These calculated values have been blurred a little, so none is exact

Q: What does approximate HSE06 give for La substituting for Hf immediately neighbouring one In atom in place of a host Hf atom in baddeleyite-type HfO2 (remark: the host may rearrange around In_Hf–La_Hf(+2); the host may rearrange around In_Hf(+1); the host may rearrange around La_Hf(+2))?
A: The binding energy for E_F pinned at the host's own trapped hole's level is 1.19 eV.

Q: What does approximate HSE06 give for Ti on the Si site paired with a V_N vacancy in beta-Si3N4 [P63/m]?
A: The ε(-1/-2) measured down from the conduction band edge is 2.05 eV.

Q: What does approximate r2SCAN give for Ag migration by the interstitial mechanism in HfZrO4 [Pc] (ordered ferroelectric, charge +2, unpaired electrons: 1)?
A: The migration energy (along [1 0 0]) is 1.74 eV.

Task: estimate the approximate HSE06 result for a nearest-neighbor pair of an oxygen atom at an interstitial site and substitutional silicon on the gallium sublattice in beta-Ga2O3 [C2/m].
Answer: association energy for Si_Ga(+1) + O_i(-2) → Si_Ga–O_i(-1) 0.75 eV

Q: What does approximate HSE06 give for the C_O-Hf_Si pair in low quartz (SiO2) (remark: C_O–Hf_Si(-1) has rearranged away from the named sites; C_O–Hf_Si(-2) has rearranged away from the named sites)?
A: The -1/-2 level relative to the VBM is 4.72 eV.

Task: estimate the approximate HSE06 result for the Al_Mg-V_Mg complex in rock-salt MgO.
Answer: transition level above valence band (+1/0) 0.5 eV

Task: estimate the approximate HSE06 result for the nearest-neighbour pair of O occupying one C site and one Ge atom in place of a host Si atom in 4H-SiC.
Answer: E_C − ε(+1/0) 1.37 eV

Task: estimate the approximate HSE06 result for As occupying one N site in the first coordination shell of a single Ga vacancy in alpha-GaN (remark: As_N–v_Ga can rearrange into a lower defect).
Answer: (-2/-3) level measured from the valence band maximum 3.14 eV

Task: estimate the approximate HSE06 result for a complex of substitutional C on the N site and one Zn atom in place of a host Al atom at nearest-neighbour separation in w-AlN (remark: C_N–Zn_Al(+4) can rearrange into a lower defect; C_N–Zn_Al(+4) may not be converged; C_N(+4) may not be converged).
Answer: binding energy (attraction positive) for C_N(+4) + Zn_Al(0) → C_N–Zn_Al(+4) 3.43 eV

Task: estimate the approximate HSE06 result for H at an interstitial site and an interstitial O atom on neighbouring sites in zinc-blende SiGe (an ordered alloy).
Answer: charge-conserving binding energy for H_i(-1) + O_i(0) → H_i–O_i(-1) 0.31 eV

Task: estimate the approximate HSE06 result for a complex of Al in place of one B atom and a Si atom occupying a B site in hexagonal BN.
Answer: thermodynamic charge transition level (+1/0) from the valence band 3.08 eV

Task: estimate the approximate r2SCAN result for Ti-site Sn with an adjacent Ti vacancy in TiSi2 (C54).
Answer: migration barrier (along [1 0 1]) 3.92 eV

Q: What does approximate HSE06 give for Ti on In's site next to a vacancy of In in bixbyite In2O3 (remark: the host may rearrange around Ti_In–v_In(+1))?
A: The energy of the +1/-2 transition above the valence band top is 2.26 eV.

Q: What does approximate HSE06 give for the Si vacancy paired with an extra, interstitial H atom in zircon-type ZrSiO4 (remark: v_Si can rearrange into a lower defect)?
A: The complex binding energy with E_F at the host's own trapped electron's level is -0.33 eV.

Q: What does approximate HSE06 give for a complex of one Cl atom in place of a host O atom and one Ta atom in place of a host Zr atom at nearest-neighbour separation in monoclinic ZrO2 [P21/c]?
A: The transition level below conduction band (+4/+2) is 4.84 eV.

Q: What does approximate HSE06 give for a complex of Sn substituting for Si and a F interstitial in silicon?
A: The binding energy evaluated at the valence band's top is 0.31 eV.